Estimated by a model fitted to DFT

Sr3P4 (100) (Fdd2) deposited on KZnF3 (100) (Pm-3m) by ML-predicted r2SCAN+rVV10 => work per unit area to separate the interface into two free surfaces 1.1 J/m^2
Im-3m Fe(100) on P-3m1 PtSe2(0001) by ML-predicted r2SCAN+rVV10 => work per unit area to separate the interface into two free surfaces 1.8 J/m^2
Nb2Se3 (10-1) (P2_1/m) deposited on PdGa (110) (P2_13) by ML-predicted r2SCAN+rVV10 => work per unit area to separate the interface into two free surfaces 1 J/m^2
Os (0001) coating on Sn-terminated CaSnO3 (010) by ML-predicted r2SCAN+rVV10 (remark: this method failed a lab check: a work of adhesion's change between two substrates) => reversible work per unit area to separate the interface into two free surfaces 2.2 J/m^2
Y4C5 (010) (Pbam) deposited on TaB2 (10-12) (P6/mmm) by ML-predicted r2SCAN+rVV10 => work per unit area to separate the interface into two free surfaces 4.1 J/m^2
Ru (0001) coating on HfGeO4 (112) by ML-predicted r2SCAN+rVV10 (remark: this method failed a lab check: a work of adhesion's change between two substrates) => reversible work per unit area to separate the interface into two free surfaces 2.1 J/m^2
I-42d CuInSe2(101) on Ibam Ba2ZnSb2(011) by ML-predicted r2SCAN+rVV10 => work per unit area to separate the interface into two free surfaces 0.8 J/m^2
LaBr3 (10-10) (P6_3/m) deposited on ZrCl2 (0001) (R3m) by ML-predicted r2SCAN+rVV10 => work per unit area to separate the interface into two free surfaces 0.2 J/m^2
RbSmS2 (10-14) (R-3m) deposited on P2O5 (100) (Pnma) by ML-predicted r2SCAN+rVV10 => work per unit area to separate the interface into two free surfaces 0.3 J/m^2
ScAuSn (110) (F-43m) deposited on LaTaO4 (100) (P2_1/c) by ML-predicted r2SCAN+rVV10 => work per unit area to separate the interface into two free surfaces 1 J/m^2
Pnma ThSe2(100) on I-43m Ca4Al6O13(100) by ML-predicted r2SCAN+rVV10 => work per unit area to separate the interface into two free surfaces 0.9 J/m^2
CrB (021) (Cmcm) deposited on Cu (110) (Fm-3m) by ML-predicted r2SCAN+rVV10 => work per unit area to separate the interface into two free surfaces 4.8 J/m^2
P63/mmc V2AlC(0001) on I4/mmm Dy2O2Te(103) by ML-predicted r2SCAN+rVV10 (remark: this method failed a lab check: work of separation) => work per unit area to separate the interface into two free surfaces 2.3 J/m^2
LaPt2 (111) (Fd-3m) deposited on Ta3AlC2 (0001) (P6_3/mmc) by ML-predicted r2SCAN+rVV10 => work per unit area to separate the interface into two free surfaces 3.6 J/m^2
InTe (110) (Fm-3m) deposited on Si (110) (Fd-3m) by ML-predicted r2SCAN+rVV10 (remark: this method failed a lab check: work of separation) => work per unit area to separate the interface into two free surfaces 1.5 J/m^2
Mg (10-10) (P6_3/mmc) deposited on Li2CeN2 (0001) (P-3m1) by ML-predicted r2SCAN+rVV10 (remark: this method failed a lab check: work of separation) => work per unit area to separate the interface into two free surfaces 0.5 J/m^2
Ir2Si (100) (Pnma) deposited on PtIn2 (111) (Fm-3m) by ML-predicted r2SCAN+rVV10 => work per unit area to separate the interface into two free surfaces 2.9 J/m^2
Pm-3m PdCu3(100) on Pm-3m Pd3Sn(100) by ML-predicted r2SCAN+rVV10 => work per unit area to separate the interface into two free surfaces 3.7 J/m^2
NbAu2 (10-10) (P6/mmm) deposited on CsICl2 (10-11) (R-3m) by ML-predicted r2SCAN+rVV10 (remark: this method failed a lab check: work of separation) => work per unit area to separate the interface into two free surfaces 2.6 J/m^2
Cmc21 Si2N2O(110) on Pnma Sr2Ge(100) by ML-predicted r2SCAN+rVV10 => work per unit area to separate the interface into two free surfaces 2.5 J/m^2
Ta3B2 (110) (P4/mbm) deposited on Na3P (0001) (P6_3/mmc) by ML-predicted r2SCAN+rVV10 (remark: this method failed a lab check: work of separation) => work per unit area to separate the interface into two free surfaces 1.7 J/m^2
Pt (110) (Fm-3m) deposited on La2TiO5 (001) (Pnma) by ML-predicted r2SCAN+rVV10 (remark: this method failed a lab check: work of separation) => work per unit area to separate the interface into two free surfaces 2 J/m^2
NaInS2 (10-14) (R-3m) deposited on BeS (100) (F-43m) by ML-predicted r2SCAN+rVV10 => work per unit area to separate the interface into two free surfaces 0.7 J/m^2
TiW (100) (Fd-3m) [bcc (100)] deposited on Ag2F (10-10) (P-3m1) by ML-predicted r2SCAN+rVV10 => work per unit area to separate the interface into two free surfaces 3.4 J/m^2